Estimates, from a fitted model

We note that Mg$_{3}$Sr$_{3}$GeC$_{6}$O$_{20}$ has an ML-estimated band gap of 5.91 eV.

The ML-estimated bandgap of Na$_{3}$Ca$_{9}$As$_{3}$N$_{4}$ is 1.7 electron volts at ambient temperature.

The ML-estimated forbidden gap of Gd$_{0.3}$La$_{0.7}$Al$_{3}$B$_{4}$O$_{12}$ at room temperature is 7.73 electronvolts.

For the model, the beryllium cadmium sulfide BeCdS$_{2}$ gets an ML-estimated forbidden gap of 3.4 eV.

In addition, the ML-estimated band gap of CsSbBr$_{3}$ is 2.1 eV.

For the model, Zn2OS gets an ML-estimated fundamental band gap of 3.27 eV.

The ML-estimated band gap energy of the zinc indium selenide Zn$_{2}$In$_{2}$Se$_{5}$ (Pbca), for what it's worth, is 2.0 eV.

TlSbSe$_{3}$ sample notes — ML-estimated band gap should be 0.8 eV.

the cobalt gallium selenide CoGa$_{2}$Se$_{4}$ sample notes — ML-estimated bandgap should be 3.02 eV.

Table 1. Selected properties of the cobalt indium oxide Co$_{2.79}$In$_{0.21}$O$_{4}$. ML-estimated forbidden gap: 1.39 electron volts

Update: the vanadium iron copper oxide V$_{4}$FeCuO$_{8}$ ML-estimated band gap is 0.54 electron-volts.

Recall that the ML-estimated forbidden gap of the beryllium nickel oxide Be$_{0.96}$Ni$_{0.04}$O (P6$_{3}$mc) is 9.25 electron-volts.

Properties of CsAu$_{0.95}$Zn$_{0.05}$ intermetallic
ML-estimated band gap: 2.5 eV

At room temperature, CsAl0.35W1.65O6 has an ML-estimated band-gap energy of 3.83 electron-volts.

Regarding SbBr$_{5}$ (C2/m), its ML-estimated fundamental gap is 3.03 eV.

Nd1.2Sm1.8Mg0.5SiS7 has an ML-estimated band gap energy of 3.32 eV at room temperature.